Estimated by a model fitted to DFT

compound; space group; system; functional; migration barrier [eV]
rutile GeO2; -; P diffusing interstitially, 1- charge state; ML-hybrid DFT (HSE06); 1.57
rhombohedral YOF; -; Cr diffusing interstitially, 2+ charge state; surrogate DFT (r2SCAN); 2.03
rock-salt TiN; -; migration of the Ca_Ti–V_Ti pair; ML-estimated DFT (r2SCAN); 3.69
wurtzite BeO; -; Au diffusing interstitially, 1+ charge state; ML-estimated DFT (r2SCAN); 0.77
tetragonal SrTiO3; -; migration of the F_O–V_O pair, 3+ charge state; ML-DFT (r2SCAN); 0.71
zinc-blende CdTe; -; migration of the Si_Cd–V_Cd pair, neutral charge state; surrogate DFT (r2SCAN); 1.98
diamond-cubic Ge; -; migration of the F_Ge–V_Ge pair, 1- charge state; ML-predicted DFT (r2SCAN); 1.65
zinc-blende BAs; -; Pd diffusing interstitially, 2+ charge state; ML-predicted hybrid DFT (HSE06); 1.7
wurtzite GaN; -; migration of the Te_N–V_N pair, 2+ charge state; ML-estimated DFT (r2SCAN); 4.3
θ-Al2O3; -; migration of the Ag_Al–V_Al pair, 4- charge state; estimated DFT (r2SCAN); 2.23
4H-SiC; -; As diffusing interstitially, 1+ charge state; ML-hybrid DFT (HSE06); 2.31
Ti; P63/mmc; Se migration by the vacancy mechanism, hcp, on Ti's site, paired with a vacancy of Ti; surrogate DFT (r2SCAN); 1.01
ZrO2; P42/nmc; W migration by the interstitial mechanism, tetragonal, charge +2; ML-predicted hybrid DFT (HSE06); 2.24
rhombohedral LiTaO3; -; Pt diffusing interstitially, neutral charge state; ML-predicted DFT (r2SCAN); 1.24
fluorite-type NiSi2; -; migration of the Mo_Si–V_Si pair; ML-DFT (r2SCAN); 2.08
rock-salt TaC; -; migration of the La_Ta–V_Ta pair; surrogate DFT (r2SCAN); 4.93
bcc Nb; -; B diffusing interstitially; surrogate DFT (r2SCAN); 0.94
Sc2O3; Ia-3; Cu migration by the interstitial mechanism, bixbyite, charge +1; ML-estimated DFT (r2SCAN); 0.83
rock-salt TiC; -; He diffusing interstitially; ML-DFT (r2SCAN); 1.43
tetragonal SnO; -; W diffusing interstitially, neutral charge state; ML-estimated DFT (r2SCAN); 1.17
zircon-type HfSiO4; -; Ar diffusing interstitially, neutral charge state; ML-DFT (r2SCAN); 0.18
fluorite-type CoSi2; -; migration of the Zr_Si–V_Si pair; surrogate DFT (r2SCAN); 2.03
Cu2O; Pn-3m; Cr migration by the interstitial mechanism, cuprite, charge +2; estimated DFT (r2SCAN); 0.61
rhombohedral LaAlO3; -; Si diffusing interstitially, 4+ charge state; ML-estimated hybrid DFT (HSE06); 2.16
wurtzite ZnO; -; migration of the P_Zn–V_Zn pair, 1- charge state; ML-predicted hybrid DFT (HSE06); 2.18
TiO2; I41/amd; Mn migration by the interstitial mechanism, anatase, charge +4; ML-predicted DFT (r2SCAN); 1.16
diamond-cubic Si; -; Ta diffusing interstitially, 2+ charge state; ML-estimated hybrid DFT (HSE06); 2.35
ordered zinc-blende InGaAs2; -; Pt diffusing interstitially, 1+ charge state; estimated hybrid DFT (HSE06); 0.52
Ag; Fm-3m; Se migration by the vacancy mechanism, fcc, on Ag's site, paired with a vacancy of Ag; estimated DFT (r2SCAN); 0.54
hexagonal La2O3; -; Lu diffusing interstitially, 3+ charge state; surrogate hybrid DFT (HSE06); 1.58
bulk 2H-WS2; -; Nb diffusing interstitially, 1- charge state; ML-estimated DFT (r2SCAN); 1.38
garnet Y3Al5O12; -; vanadium diffusing interstitially, neutral charge state; ML-estimated DFT (r2SCAN); 0.84